Machine-learning estimates for materials that may not exist (not calculations):

ML-HSE gives Ca on La's site in La3Au3Bi4 (I-43d) (remark: further charges may be stable) an acceptor ionization energy (0/−) of 0.00 eV.